Q: What does ML-r²SCAN give for VPtS2 (R-3m)?
A: The imaginary dielectric function ε_2 (interband only) at 0.5 eV is 37.0.

Q: What does ML-r²SCAN give for Sc4Ti2Cu5Si4Ru5 (P2/m)?
A: The imaginary dielectric function ε_2 (interband only) at 0.5 eV is 42.2.

Task: estimate the ML-r²SCAN result for Y3Bi2S (I4/mmm).
Answer: imaginary dielectric function ε_2 (interband only) at 0.5 eV 8.4

Task: estimate the ML-r²SCAN result for Sn2Ga3Mg8 (P-3m1).
Answer: imaginary dielectric function ε_2 (interband only) at 0.5 eV 47

Task: estimate the ML-r²SCAN result for YMg5Fe6B3W4 (Cmmm).
Answer: imaginary dielectric function ε_2 (interband only) at 0.5 eV 66

Task: estimate the ML-r²SCAN result for InTi6Sb (P4/mmm).
Answer: imaginary dielectric function ε_2 (interband only) at 0.5 eV 56

Task: estimate the ML-r²SCAN result for CoMoV2 (P-3m1).
Answer: imaginary dielectric function ε_2 (interband only) at 0.5 eV 77

Q: What does ML-r2SCAN+rVV10 give for Pt3SnY4 (Pm-3m)?
A: The imaginary dielectric function ε_2 (interband only) at 0.5 eV is 59.

Q: What does ML-r²SCAN give for Rh5Ir (Cmmm)?
A: The imaginary dielectric function ε_2 (interband only) at 0.5 eV is 143.

Task: estimate the ML-r²SCAN result for Ca4Ag5Zn2 (P2/m).
Answer: imaginary dielectric function ε_2 (interband only) at 0.5 eV 84

Q: What does ML-r2SCAN+U give for Ni4Au3YO12 (Im-3)?
A: The imaginary dielectric function ε_2 (interband only) at 0.5 eV is 20.2.

Q: What does ML-r²SCAN give for Rh2NiZn3 (Cmmm)?
A: The imaginary dielectric function ε_2 (interband only) at 0.5 eV is 31.0.

Q: What does ML-r²SCAN give for Pd12Ag3V2Nb (P1)?
A: The imaginary dielectric function ε_2 (interband only) at 0.5 eV is 93.

Task: estimate the ML-r²SCAN result for AgTa2P (P21/m).
Answer: imaginary dielectric function ε_2 (interband only) at 0.5 eV 57

Q: What does ML-r²SCAN give for Ni2Ir (Fm-3m)?
A: The imaginary dielectric function ε_2 (interband only) at 0.5 eV is 111.

Task: estimate the ML-r²SCAN result for Yb6V5N5 (P-31m).
Answer: imaginary dielectric function ε_2 (interband only) at 0.5 eV 54